# Predictions of a model fitted to DFT for materials that may not exist (not simulated directly)

* SrAcAl3O7 (space group I2_13, cubic): ML-r²SCAN estimated direct band gap with SOC 4.75 eV